A fitted model's guesses for possibly hypothetical materials (not simulated directly)

Nb2LaKO7(203) [P4/mmm]; ML-r2SCAN; ionisation energy: 5.94 eV
YSc3Te2 [P63/mmc]; ML-r2SCAN; intrinsic resistivity at 300 K: 87 μΩ cm